Q: What does ML-r2SCAN give for BaRh6B4 (P6/mmm)?
A: The interband part of Im ε(ω) at a photon energy of 0.5 eV is 30.

Task: estimate the ML-r2SCAN result for the Cu-Rh-Sn compound Cu₂RhSn₂ (C2/m).
Answer: interband part of Im ε(ω) at a photon energy of 0.5 eV 60

Task: estimate the ML-r2SCAN result for ordered Zr₀.₅Ti₀.₅CoSnO (P3m1).
Answer: interband part of Im ε(ω) at a photon energy of 0.5 eV 28

Q: What does ML-r2SCAN give for the La-Fe-Cu compound La₂Fe₂Cu (Immm)?
A: The interband part of Im ε(ω) at a photon energy of 0.5 eV is 65.

Q: What does ML-r2SCAN+U give for Ce₁₂U₃Nb₄V₂O₃₈ (I4/m)?
A: The interband part of Im ε(ω) at a photon energy of 0.5 eV is 3.9.

Task: estimate the ML-r2SCAN result for Ba5Mg3AlGa3Cu6 (Cmm2).
Answer: interband part of Im ε(ω) at a photon energy of 0.5 eV 71

Task: estimate the ML-r2SCAN result for SmCuSn (P-62m).
Answer: interband part of Im ε(ω) at a photon energy of 0.5 eV 16

Task: estimate the ML-r2SCAN result for the Nb-Pt-Cu compound NbPt₂Cu (I4/mmm).
Answer: interband part of Im ε(ω) at a photon energy of 0.5 eV 47

Task: estimate the ML-r2SCAN result for CaMnCu2Rh4 (R3).
Answer: interband part of Im ε(ω) at a photon energy of 0.5 eV 94

Q: What does ML-r2SCAN give for magnesium rhodium nitride (MgRh₃N) (Pm3̄m)?
A: The interband part of Im ε(ω) at a photon energy of 0.5 eV is 56.

Q: What does ML-r2SCAN give for the Y-Ni-Cu compound Y₃NiCu₃ (Imm2)?
A: The interband part of Im ε(ω) at a photon energy of 0.5 eV is 81.

Q: What does ML-r2SCAN give for the Zr-Rh-Au compound Zr₆Rh₅Au (Immm)?
A: The interband part of Im ε(ω) at a photon energy of 0.5 eV is 98.

Task: estimate the ML-r2SCAN result for the Mg-Al compound Mg₂Al (I4/mcm).
Answer: interband part of Im ε(ω) at a photon energy of 0.5 eV 107

Q: What does ML-r2SCAN+rVV10 give for La₈AsSe₃O₄ (R3̄m)?
A: The interband part of Im ε(ω) at a photon energy of 0.5 eV is 56.

Task: estimate the ML-r2SCAN result for the Ba-Cu-Sn-Pt compound BaCu₂Sn₃Pt (P4/m).
Answer: interband part of Im ε(ω) at a photon energy of 0.5 eV 62

Task: estimate the ML-r2SCAN result for lanthanum nickel germanide (LaNi₄Ge₁₂) (Im3̄).
Answer: interband part of Im ε(ω) at a photon energy of 0.5 eV 118

Q: What does ML-r2SCAN give for the Zn-In-Ga-Co compound Zn₃In₁₀Ga₂Co₅ (P2₁/m)?
A: The interband part of Im ε(ω) at a photon energy of 0.5 eV is 59.

Q: What does ML-r2SCAN give for yttrium zinc mercury boride (Y₆ZnHg₄B₇) (P4/nmm)?
A: The interband part of Im ε(ω) at a photon energy of 0.5 eV is 57.

Q: What does ML-r2SCAN+rVV10 give for C₁₈H₁₆BrTe₈ (P1̄)?
A: The interband part of Im ε(ω) at a photon energy of 0.5 eV is 1.1.

Task: estimate the ML-r2SCAN result for the Bi-Ag-Ga compound Bi₆AgGa₂ (C2/m).
Answer: interband part of Im ε(ω) at a photon energy of 0.5 eV 108

Q: What does ML-r2SCAN give for the Ir-Zr-Pd compound IrZrPd₆ (P6̄m2)?
A: The interband part of Im ε(ω) at a photon energy of 0.5 eV is 81.

Q: What does ML-r2SCAN give for hafnium copper tin arsenide (HfCu₃SnAs₁₁) (Fmmm)?
A: The interband part of Im ε(ω) at a photon energy of 0.5 eV is 49.

Q: What does ML-r2SCAN give for AcPd2Ga (Pnma)?
A: The interband part of Im ε(ω) at a photon energy of 0.5 eV is 62.

Task: estimate the ML-r2SCAN result for the La-Mg-In compound La₃Mg₄In₂ (C2/m).
Answer: interband part of Im ε(ω) at a photon energy of 0.5 eV 57